# Estimates from a network trained on simulations for real and hypothetical materials

YNbN2(10-11) surface in P6_3/mmc by ML-DFT (r2SCAN) => surface energy σ 2.22 J m⁻²
film of a-La0.7Si0.3O1.65 on single-layer WSe2 by ML-r²SCAN with hybrid band edges (remark: a learned potential made the glass; this method failed a lab check) => conduction band step from the semiconductor to the insulator 2.95 eV